Calculated results with some random noise added

Q: What does approximate HSE06 give for the complex formed by substitutional S on the O site and substitutional Sn on the Hf site in monoclinic hafnium dioxide (remark: a level of S_O–Sn_Hf may be missing)?
A: The transition level (0/+2) above Ev is 2.02 eV.